Estimated by a model fitted to DFT

Q: What does ML-predicted hybrid DFT (HSE06) give for the yttrium-phosphorus pair (YBe–PBe) in bromellite (BeO)?
A: The binding energy (positive if they attract) (between neutral defects) is 3.74 eV.

Task: estimate the ML-hybrid DFT (HSE06) result for oxygen-vacancy-assisted migration of oxygen-site fluorine in rutile O2Ti (1+ charge state).
Answer: migration barrier 1.98 eV

Q: What does estimated hybrid DFT (HSE06) give for Al on B's site next to Sc on B's site in h-BN (P63/mmc) (remark: shallow levels aren't counted)?
A: The transition level above valence band (+1/0) is 0.65 eV.

Task: estimate the ML-predicted hybrid DFT (HSE06) result for the indium-carbon pair (InZr–CO) in HfO4Zr (Pc) (an ordered alloy).
Answer: binding energy (positive if they attract) (C_O(+2) + In_Zr(-1) → C_O–In_Zr(+1)) 0.9 eV

Q: What does ML-hybrid DFT (HSE06) give for the scandium-aluminum pair (ScSi–AlHf) in hafnon (HfO4Si)?
A: The binding energy (positive if they attract) (Fermi level at mid-gap) is 0.02 eV.

Q: What does estimated hybrid DFT (HSE06) give for the tantalum-nitrogen pair (TaSi–NSi) in zinc-blende GeSi (an ordered alloy) (remark: shallow levels aren't counted)?
A: The transition level above valence band (+1/0) is 0.28 eV.

Task: estimate the estimated hybrid DFT (HSE06) result for a magnesium-vacancy complex (VSi–MgSi) in Si.
Answer: binding energy (positive if they attract) (between neutral defects) 2.76 eV

Task: estimate the estimated hybrid DFT (HSE06) result for the titanium-germanium pair (TiZn–GeZn) in OZn.
Answer: binding energy (positive if they attract) (Fermi level at mid-gap) -1.66 eV

Task: estimate the ML-estimated hybrid DFT (HSE06) result for the selenium-carbon pair (SeN–CN) in beta-N4Si3.
Answer: binding energy (positive if they attract) (C_N(-1) + Se_N(-1) → C_N–Se_N(-2)) -0.24 eV

Q: What does ML-estimated hybrid DFT (HSE06) give for Nb migration by the interstitial mechanism in C (Fd-3m) (diamond-cubic, charge 0)?
A: The migration barrier is 3.07 eV.

Task: estimate the estimated DFT (r2SCAN) result for Ag migration by the vacancy mechanism in MgO (Fm-3m) (rock-salt, on Mg's site, paired with a vacancy of Mg, charge -2).
Answer: migration barrier 2.11 eV

Q: What does ML-predicted hybrid DFT (HSE06) give for the carbon-beryllium pair (CO–BeZr) in m-O2Zr (remark: shallow levels aren't counted)?
A: The transition level below conduction band (0/-4) is 1.33 eV.

Task: estimate the ML-estimated DFT (r2SCAN) result for tellurium-vacancy-assisted migration of tellurium-site oxygen in CdTe (2- charge state).
Answer: migration barrier 1.83 eV

Q: What does ML-estimated hybrid DFT (HSE06) give for the scandium-indium pair (ScIn–InAs) in CuAu-type As2GaIn (an ordered alloy) (remark: shallow levels aren't counted)?
A: The transition level above valence band (+1/0) is 0.19 eV.

Q: What does surrogate hybrid DFT (HSE06) give for Fe on Ga's site next to Sc on In's site in InGaZnO4 (P2/m) (an ordered alloy)?
A: The binding energy (positive if they attract) (Fe_Ga(-1) + Sc_In(0) → Fe_Ga–Sc_In(-1)) is 0.05 eV.

Task: estimate the ML-hybrid DFT (HSE06) result for Al on Hf's site next to interstitial O in HfO2 (Pca21).
Answer: binding energy (positive if they attract) (Al_Hf(-1) + O_i(+2) → Al_Hf–O_i(+1)) 1.55 eV